Approximate values from a learned model (not first-principles results):

[ML-r2SCAN with HSE06 band edges] Ti2In5 on c-BN(110) (remark: this method failed a lab check): Ec − EF at the interface = 2.77 eV
[ML-HSE06 with spin–orbit coupling] InP1−xSbx (x = 0.4375)/In0.4375Ga0.5625As0.5Sb0.5 heterostructure (substrate: In0.0625Al0.9375Sb(001)) (remark: this method failed a lab check): valence band step from In0.4375Ga0.5625As0.5Sb0.5 to InP0.5625Sb0.4375 = -0.21 eV